MnP2 (Pnnm, #58) | ML-PBEsol | bulk modulus 176 GPa
GeC (P63mc), Sb on Ge's site | ML-HSE06 (remark: further charges may be stable) | transition level above valence band (+1/0) 2.61 eV
crystalline CuIr/amorphous HfO2 | ML-r2SCAN (remark: a learned potential made the glass) | unrelaxed work of separation 1.32 J/m²
Na6Zr5Ag2Te2O21 (C2/m, #12) | ML-r2SCAN (remark: without LO-TO splitting) | top optical phonon 801 cm⁻¹
Ca (Im-3m, #229), dilute Si impurity | ML-r2SCAN | heat of solution from its element -0.38 eV
ordered Mg0.5Cd0.5Sb (P212121, #19), Cd vacancy hopping, ion charge: 2, path: the easiest | ML-HSE06 on a learned potential's paths | migration barrier 0.77 eV
C12H11Cl2MnN5O (Cc) | ML-r2SCAN+rVV10 | energy of formation -0.19 eV per atom
a-ZrAsSeS (atomic ratio Zr:As:Se:S = 49:21:7:23) | ML-r2SCAN+rVV10 (remark: a learned potential made the glass) | density 5.74 g/cm³
Rh3Tl on amorphous ZrO2 | ML-r2SCAN (remark: a learned potential made the glass) | unrelaxed work of separation 0.79 J/m²
Zn4RhNb3 (P-6m2, #187) | ML-r2SCAN | estimated band gap 0.00 eV
Cs3Cd2VSe6 (C2/c), Hf on V's site | ML-r2SCAN with HSE06 band edges (remark: further charges may be stable) | transition level above valence band (0/-1) 0.72 eV
Rh(001) on OsO2(101) (rutile structure) | ML-r2SCAN+rVV10 (remark: this method failed a lab check) | work of separation 3.03 J/m²
LiLu2CuSe4 (R3m) | ML-r2SCAN+rVV10 | energy of formation -1.62 eV per atom
Cr3Ga on top of β-Ga2O3(010) | ML-r2SCAN with HSE06 band edges (remark: this method failed a lab check) | electron barrier 0.63 eV
Mg2Ge(110) [Fm-3m]/Zn2SnO4(100) [Imma] [spinel (110)] interface | ML-r2SCAN+rVV10 (remark: this method failed a lab check) | work of separation 2.13 J/m²
Ta3B4 on top of 6H-SiC(0001) | ML-r2SCAN with HSE06 band edges (remark: this method failed a lab check) | electron barrier 0.69 eV
CoAuIn (Pmmm, #47) | ML-r2SCAN+rVV10 | bulk modulus 116 GPa
HfWGa2 (Cmcm, #63) | ML-r2SCAN | energy of formation -0.25 eV per atom
Tl2PoTe3 (R-3m, #166) | ML-r2SCAN | plasma frequency 2.50 eV
Ta3Rh/amorphous Al2O3 | ML-r2SCAN (remark: a learned potential made the glass; this method failed a lab check) | effective work function 3.95 eV
amorphous Hf75La14Co11 oxide | ML-r2SCAN (remark: a learned potential made the glass) | static dielectric constant 20.0
amorphous Si26Ge20Te31Se23 | ML-r2SCAN+D3 (remark: a learned potential made the glass) | formation energy -0.06 eV/atom
Zr7Ti2MnN11 (P-3m1), (01-14) surface | ML-r2SCAN | work function 2.68 eV
F-43m NbRuSb(100) on I-4 ZnIn2Te4(100) | ML-r2SCAN+rVV10 with HSE06 band edges | valence offset (film less substrate) -0.01 eV